Machine-learning estimates, not calculations

compound  theory  separation work [J/m2]
trigonal La2O3 (0001) deposited on tetragonal RbAgO (110)  surrogate r²SCAN+rVV10  0.4